Surrogate-model predictions

| formula | symmetry | system | theory | remark | result |
|---|---|---|---|---|---|
| 4H-SiC | - | nearest-neighbor pair of a carbon interstitial and zinc on the silicon site | estimated HSE06 | shallow levels aren't counted | 0/-1 ionization level above the VBM 2.09 eV |
| SiO2 | P3221 | Ga migration by the interstitial mechanism, α-quartz, charge +3 | ML-predicted HSE06 | - | migration barrier 0.19 eV |
| BAs | F-43m | 0 state of Be_B–V_B pair, zinc-blende | ML-predicted r2SCAN | - | migration enthalpy 3.54 eV |
| quartz-type GeO2 | - | Ca atom occupying a Ge site next to substitutional Te on the O sublattice | surrogate HSE06 | shallow levels aren't counted | thermodynamic charge transition level (+2/+1) from the valence band 2.1 eV |
| InGaZnO4 | P2/m | Ca on the In sublattice with Se substituting for O as its nearest neighbour, an ordered alloy | surrogate HSE06 | shallow levels aren't counted | +4/+3 thermodynamic level (from VBM) 0.06 eV |
| Hf0.5Zr0.5O2 in hafnia's polar orthorhombic form, with Hf and Zr in alternate (001) planes | - | extra, interstitial H atom beside a Co interstitial | ML-HSE06 | shallow levels aren't counted | transition level above valence band (-1/-2) 4.96 eV |
| monoclinic ZrO2 | P21/c | calcium atom occupying a zirconium site next to a potassium atom at an interstitial site | surrogate HSE06 | shallow levels aren't counted | +1/-1 level, VBM-referenced 1.11 eV |
| α-Al2O3 | - | iodine in place of one oxygen atom next to substitutional magnesium on the aluminum sublattice | ML-predicted HSE06 | - | reaction energy gain for I_O(+1) + Mg_Al(0) → I_O–Mg_Al(+1) 1.53 eV |
| polar orthorhombic HfO2 | Pca21 | complex of La replacing a Hf atom and Li in place of one Hf atom | surrogate HSE06 | - | binding energy at E_F = the conduction band's bottom -0.15 eV |
| wurtzite GaN | P63mc | 1NN complex of Se on the N sublattice with the Li_Ga substitutional defect | estimated HSE06 | - | binding energy (positive if they attract) (Fermi level at mid-gap) 1.75 eV |
| wurtzite AlN | - | complex of Li at an Al site and Te on the N site | ML-HSE06 | - | pair binding energy (Li_Al(0) + Te_N(+2) → Li_Al–Te_N(+2)) 4.21 eV |
| beta-Si3N4 | - | C_N-Li_Si complex | ML-predicted HSE06 | - | binding energy for C_N(0) + Li_Si(-2) → C_N–Li_Si(-2) 1.39 eV |